Estimates, from a fitted model

# ML-estimated band gap [eV]; ML-estimated melting point [K]
Ag₂HgGeTe₃S 0.8 860
In₀.₀₈Al₀.₉₂P 2.5 2100
Cu₀.₉₉Bi₀.₀₁O (Fm3̄m, No. 225) 1.4 1400
YSI 3.7 1600
SrTbCuO₀.₂Te₂.₈ 1.3 1400
HfIn4S8 1.6 1400
W2MoO6 0.8 2000
Cs2Li2Zn2SnS6 3.0 1200
AsS₀.₉₅Te₀.₀₅ 2.1 610
AgLaGeS₄ 2.8 1300
GaP₀.₂₂Sb₀.₇₈ 0.9 1000
N₀.₈Sb₀.₂ 3.1 500
BiOPrS₂ 1.0 1500
Zn0.74Ca0.26O 3.6 1900
CuGa₀.₈₉In₀.₁₁Te₂ (I4̄2d, No. 122) 1.3 1100
Rb₄Au₅.₈Ag₀.₂S₅ 2.5 910
K₂AsAu 1.2 960
CdTe₀.₉₉O₀.₀₁ 1.4 1300
SrFe₂PAs 0.36 1600
KGaS₂ 3.7 1200
CdHgS2 (I-42d) 1.4 1300
CsZnP (P4/nmm, No. 129) 1.5 1200
BiSi₀.₉₉Sn₀.₀₁Se₃ 0.74 1000
Si₂Tl₂Zn 0.55 670
AlAs₀.₀₆N₀.₉₄ 5.1 2500
Sr2GeS2Se2 2.6 1400
Sb₀.₉₆Bi₀.₀₄TeI 1.1 720
Pb0.66Ge0.34Se 0.41 1000
HfNi4.25Ba0.75B2O10 3.5 1900
Ag₂In₂Te₃Se (C2, No. 5) 1.0 1000
Zn0.5Mn0.5Ga2Se4 2.4 1300
TlAs₂.₉₁Te₀.₀₉PbS₆ 1.7 740